# Approximate values from a learned model for materials that may not exist

With ML-r²SCAN with HSE06's shift, we obtain for amorphous Sb38Te14S48 (remark: a learned potential made the glass; this method failed a lab check) a predicted optical gap E_opt from Tauc extrapolation of 1.34 eV.
Calculations on amorphous (Nb2O5)0.418(GeO2)0.355(BaO)0.227 with ML-r²SCAN with HSE06's shift (remark: a learned potential made the glass; this method failed a lab check) yield a predicted optical gap E_opt from Tauc extrapolation of 4.42 eV.
With ML-r²SCAN with HSE06's shift, we obtain for amorphous Ge18In30Te30Se22 (remark: a learned potential made the glass; this method failed a lab check) a predicted optical gap E_opt from Tauc extrapolation of 0.65 eV.
With ML-r²SCAN with HSE06's shift, we obtain for amorphous (Bi2O3)0.49(Ta2O5)0.41(Al2O3)0.1 (remark: a learned potential made the glass; this method failed a lab check) a predicted optical gap E_opt from Tauc extrapolation of 3.98 eV.
With ML-r²SCAN with HSE06's shift, we obtain for amorphous (La2O3)0.566(Al2O3)0.204(TiO2)0.124(TeO2)0.106 (remark: a learned potential made the glass; this method failed a lab check) a predicted optical gap E_opt from Tauc extrapolation of 4.51 eV.
With ML-r²SCAN with HSE06's shift, we obtain for amorphous (SnO2)0.7(ZnO)0.18(WO3)0.12 (remark: a learned potential made the glass; this method failed a lab check) a predicted optical gap E_opt from Tauc extrapolation of 2.94 eV.
With ML-r²SCAN with HSE06's shift, we obtain for amorphous Sb42Ge21Se37 (remark: a learned potential made the glass; this method failed a lab check) a predicted optical gap E_opt from Tauc extrapolation of 0.49 eV.
With ML-r²SCAN with HSE06's shift, we obtain for amorphous (GeO2)0.479(Bi2O3)0.227(TeO2)0.294 (remark: a learned potential made the glass; this method failed a lab check) a predicted optical gap E_opt from Tauc extrapolation of 3.87 eV.
With ML-r²SCAN with HSE06's shift, we obtain for amorphous (SiO2)0.675(B2O3)0.258(La2O3)0.066 (remark: a learned potential made the glass; this method failed a lab check) a predicted optical gap E_opt from Tauc extrapolation of 6.78 eV.
With ML-r²SCAN with HSE06's shift, we obtain for amorphous (SiO2)0.79(BaO)0.21 (remark: a learned potential made the glass; this method failed a lab check) a predicted optical gap E_opt from Tauc extrapolation of 6.38 eV.
Calculations on amorphous (Al2O3)0.429(HfO2)0.414(TiO2)0.157 with ML-r²SCAN with HSE06's shift (remark: a learned potential made the glass; this method failed a lab check) yield a predicted optical gap E_opt from Tauc extrapolation of 4.34 eV.
Calculations on amorphous Sb27Bi32S41 with ML-r²SCAN with HSE06's shift (remark: a learned potential made the glass; this method failed a lab check) yield a predicted optical gap E_opt from Tauc extrapolation of 0.89 eV.
Calculations on amorphous Si0.54Sr0.4Ca0.06O1.063N0.318 with ML-r²SCAN with HSE06's shift (remark: a learned potential made the glass; this method failed a lab check) yield a predicted optical gap E_opt from Tauc extrapolation of 4.89 eV.
With ML-r²SCAN with HSE06's shift, we obtain for amorphous (SiO2)0.87(K2O)0.045(Sc2O3)0.051(P2O5)0.034 (remark: a learned potential made the glass; this method failed a lab check) a predicted optical gap E_opt from Tauc extrapolation of 6.61 eV.
With ML-r²SCAN with HSE06's shift, we obtain for amorphous Ga10Te23Se67 (remark: a learned potential made the glass; this method failed a lab check) a predicted optical gap E_opt from Tauc extrapolation of 0.93 eV.
Calculations on amorphous Ge50As19Se31 with ML-r²SCAN with HSE06's shift (remark: a learned potential made the glass; this method failed a lab check) yield a predicted optical gap E_opt from Tauc extrapolation of 0.59 eV.